Estimated by a model fitted to DFT

4H-SiC (space group P63mc), Mg in place of one Si atom paired with W at a C site
functional: ML-predicted HSE06
remark: shallow levels aren't counted
0/-1 thermodynamic level below the CBM: 0.37 eV

monoclinic HfO2 (space group P21/c), Ca_Hf-N_i complex
functional: estimated HSE06
remark: shallow levels aren't counted
depth of the +1/0 level below the CBM: 4.08 eV